Machine-learning estimates, not calculations

Task: estimate the ML-HSE06 result for Br substituting for O with Mo on the Sn sublattice as its nearest neighbour in rutile SnO2 (remark: shallow levels aren't counted).
Answer: transition level for +2/+1 relative to the VBM 2.02 eV

Q: What does ML-estimated HSE06 give for the Sr_Mo substitutional defect directly beside a single N atom replacing S in bulk 2H-MoS2?
A: The binding energy (positive if they attract) (between neutral defects) is 0.94 eV.

Q: What does surrogate HSE06 give for Ca on the Ga sublattice with substitutional Te on the O site as its nearest neighbour in beta-Ga2O3 (remark: shallow levels aren't counted)?
A: The position of the +1/-1 level above the VBM is 2.19 eV.

Task: estimate the ML-estimated HSE06 result for the La_Hf-Na_Hf pair in HfZrO4 (Pc) (an ordered alloy).
Answer: binding energy (positive if they attract) (Fermi level at the conduction band's bottom) -0.34 eV

Task: estimate the ML-hybrid DFT (HSE06) result for Te on C's site next to vanadium (V, which isn't a vacancy) on C's site in 4H-SiC (P63mc) (remark: shallow levels aren't counted).
Answer: (+/0) thermodynamic transition level above the valence band edge 2.63 eV

Q: What does ML-HSE06 give for P at a site normally held by O with Ba substituting for Sn as its nearest neighbour in alpha-SnO?
A: The binding energy (positive if they attract) (Ba_Sn(0) + P_O(-1) + 2 h⁺ → Ba_Sn–P_O(+1)) is 0.6 eV.

Q: What does surrogate HSE06 give for C on As's site next to Y on Ga's site in zinc-blende GaAs (F-43m)?
A: The fixed-charge binding energy for C_As(-1) + Y_Ga(0) → C_As–Y_Ga(-1) is 0.31 eV.

Task: estimate the ML-estimated HSE06 result for a complex of one Y atom in place of a host Ga atom and C at a site normally held by Ga at nearest-neighbour separation in wurtzite GaN.
Answer: defect-pair binding energy for C_Ga(+1) + Y_Ga(0) → C_Ga–Y_Ga(+1) 0.6 eV

Q: What does estimated HSE06 give for the As_Mg-V_O pair in MgO (Fm-3m)?
A: The charge-conserving binding energy for As_Mg(-1) + v_O(0) → As_Mg–v_O(-1) is 1.38 eV.

Task: estimate the estimated HSE06 result for S at a site normally held by N paired with Ta on the Si sublattice at nearest-neighbour distance in orthorhombic Si2N2O.
Answer: binding energy (positive if they attract) (S_N(+1) + Ta_Si(+1) → S_N–Ta_Si(+2)) -0.71 eV

Task: estimate the ML-predicted HSE06 result for interstitial As atoms [-1] in bulk 2H-WSe2.
Answer: kinetic barrier to long-range diffusion 1.18 eV

Task: estimate the estimated HSE06 result for Fe on In's site next to Sc on In's site in bixbyite In2O3 (Ia-3) (remark: shallow levels aren't counted).
Answer: position of the +1/0 level above the VBM 0.63 eV

Q: What does estimated r2SCAN give for Cu-site As with an adjacent Cu vacancy in Cu (Fm-3m) (fcc)?
A: The migration barrier is 0.82 eV.

Q: What does estimated HSE06 give for a complex of interstitial Na and a single Ag atom replacing Si at nearest-neighbour separation in c-Si?
A: The binding energy (positive if they attract) (Fermi level at the valence band's top) is 0.2 eV.

Task: estimate the ML-HSE06 result for the In_Al-Ti_Al pair in α-Al2O3.
Answer: pair binding energy at total charge +1 0.07 eV

Q: What does ML-predicted r2SCAN give for sulfur migration by the interstitial mechanism in InP (F-43m) (zinc-blende, charge +2)?
A: The diffusion barrier is 1.26 eV.

Task: estimate the ML-predicted HSE06 result for Li occupying one Ge site in the first coordination shell of Be at a site normally held by Ge in germanium.
Answer: binding energy (positive if they attract) (Fermi level at the conduction band's bottom) -0.81 eV

Task: estimate the surrogate HSE06 result for the P_O-Si_Zr pair in monoclinic ZrO2 (P21/c).
Answer: binding energy (positive if they attract) (P_O(+5) + Si_Zr(0) → P_O–Si_Zr(+5)) 2.82 eV

Q: What does ML-estimated HSE06 give for a nearest-neighbor pair of a Cd_Hf substitution and B substituting for Hf in monoclinic HfO2 (P21/c) (remark: shallow levels aren't counted)?
A: The transition level above valence band (+1/0) is 0.73 eV.

Q: What does estimated HSE06 give for arsenic substituting for aluminum paired with carbon at a nitrogen site in wurtzite AlN?
A: The pair binding energy at total charge 0 is 1.79 eV.

Task: estimate the ML-predicted HSE06 result for La on Sr's site next to Si on Ti's site in tetragonal SrTiO3 (I4/mcm).
Answer: binding energy of the neutral pair -0.14 eV

Q: What does ML-estimated HSE06 give for the nearest-neighbour configuration of Sb at a site normally held by Zn and substitutional Sb on the Zn site in zinc-blende ZnSe?
A: The fixed-charge binding energy (q = +1) is 0.21 eV.

Q: What does ML-HSE06 give for C on Al's site next to Nb on Al's site in rhombohedral LaAlO3 (R-3c)?
A: The binding energy (positive if they attract) (C_Al(-2) + Nb_Al(0) → C_Al–Nb_Al(-2)) is 0.85 eV.

Task: estimate the ML-estimated HSE06 result for a nearest-neighbor pair of Lu replacing an Y atom and a C_O substitution in cubic Y2O3 (Ia-3).
Answer: association energy for C_O(+2) + Lu_Y(0) → C_O–Lu_Y(+2) 0.35 eV

Task: estimate the surrogate HSE06 result for a single Ge vacancy and a single Be atom replacing Ge on neighbouring sites in rutile GeO2.
Answer: binding energy (positive if they attract) (between neutral defects) 1.67 eV

Task: estimate the estimated HSE06 result for silver in place of one silicon atom paired with substitutional iron on the silicon sublattice in β-Si3N4.
Answer: binding energy in the neutral charge state 0.73 eV

Task: estimate the ML-r2SCAN result for migration of interstitial Ge in CdTe (F-43m) (zinc-blende, charge 0).
Answer: hopping barrier for long-range diffusion 0.6 eV

Task: estimate the ML-HSE06 result for the Na_i-Ni_i complex in C (Fd-3m).
Answer: defect-pair binding energy for Na_i(+1) + Ni_i(+1) → Na_i–Ni_i(+2) -0.88 eV

Task: estimate the estimated r2SCAN result for migration of interstitial Fe in ZnO (P63mc) (wurtzite, charge +3).
Answer: migration barrier 0.81 eV

Task: estimate the estimated r2SCAN result for N(P) diffusing via V(P) [+1] in GaP (F-43m) (zinc-blende).
Answer: activation energy for migration 2.71 eV

Task: estimate the ML-HSE06 result for Ta occupying one Cu site directly beside the Te-on-O substitution in Cu2O (Pn-3m) (remark: shallow levels aren't counted).
Answer: thermodynamic +1/0 level above the valence band 1.69 eV

Q: What does estimated HSE06 give for Mg at a site normally held by Zr immediately neighbouring Cl substituting for O in zircon, ZrSiO4 (remark: shallow levels aren't counted)?
A: The transition level above valence band (+1/0) is 0.71 eV.